Neural-network predictions for real and hypothetical materials (not simulated directly):

ML-HSE06 on a learned potential's paths run on Mg3BeS4 in #121, interstitial magnesium diffusion, ion charge: 2, path: the easiest finished: migration barrier = 0.83 eV
ML-HSE06 on a learned potential's paths run on CdS4C4Se in #160, v_Cd migration, ion charge: 2, path: the easiest finished: migration barrier = 0.77 eV